Estimates for ideal, clean interfaces

surrogate r2SCAN+rVV10 run on P3̄1m Ta₂N(0001)/Fm3̄m LaMg₃(111) interface finished: W_sep = 3.18 J/m²
surrogate r2SCAN+rVV10 run on Sc(0001)/brookite-structured TiO₂(001) stack (remark: this method failed a lab check: a work of adhesion's change between two substrates) finished: W_sep = 2.88 J/m²